V$_2$C on top of InGaP$_2$ (001) | ML-r²SCAN | interface energy per unit area 0.88 J/m²
MoN on top of c-BN (001) | ML-r²SCAN | interface energy per unit area -0.91 J/m²
HfGe$_2$ on top of GaP (110) | ML-r²SCAN | interface energy per unit area 0.57 J/m²
TiB$_2$ on top of BAs (110) | ML-r²SCAN | interface energy per unit area 2.45 J/m²
Ru on top of CdSe (10$\bar{1}$0) | ML-r²SCAN | interface energy per unit area 1.59 J/m²
Ta on top of GaP (110) | ML-r²SCAN | interface energy per unit area -0.08 J/m²
Na on top of O-terminated diamond (111) | ML-r²SCAN | interface energy per unit area -2.99 J/m²
PtSn on top of H-terminated diamond (100) | ML-r²SCAN | interface energy per unit area 1.27 J/m²
ZrSi2 on BAs(110) | ML-r²SCAN | interface energy per unit area 0.78 J/m²
Hf$_2$Au on top of SiGe (110) | ML-r²SCAN | interface energy per unit area 0.40 J/m²
YIr on c-BN(001) | ML-r²SCAN | interface energy per unit area 2.83 J/m²
V$_3$Sb on top of Ga$_2$AsP (001) | ML-r²SCAN | interface energy per unit area 0.69 J/m²
Ta$_5$Si$_3$ on top of Ga$_2$AsSb (110) | ML-r²SCAN | interface energy per unit area 1.36 J/m²
Mg$_3$La on top of InGaAs$_2$ (001) | ML-r²SCAN | interface energy per unit area -1.29 J/m²
VCoSi on top of α-Ga$_2$O$_3$ (11$\bar{2}$0) | ML-r²SCAN | interface energy per unit area 0.15 J/m²
Zr$_2$Si on top of InAlP$_2$ (001) | ML-r²SCAN | interface energy per unit area -0.11 J/m²
Co on top of Si (110), with interfacial Ag | ML-r²SCAN | interface energy per unit area 0.88 J/m²
Ta on top of 4H-SiC (0001) | ML-r²SCAN | interface energy per unit area 0.92 J/m²
V3Pd on Si(001) | ML-r²SCAN | interface energy per unit area 0.23 J/m²
Pd on top of Si (111), with interfacial F | ML-r²SCAN | interface energy per unit area -4.50 J/m²
VZn3 on BAs(001) | ML-r²SCAN | interface energy per unit area 0.99 J/m²
W on CdTe(001) | ML-r²SCAN | interface energy per unit area 2.09 J/m²
PdSn$_4$ on top of InAlAs$_2$ (001) | ML-r²SCAN | interface energy per unit area 0.59 J/m²
TiOs on top of AlGaAs$_2$ (001) | ML-r²SCAN | interface energy per unit area 1.27 J/m²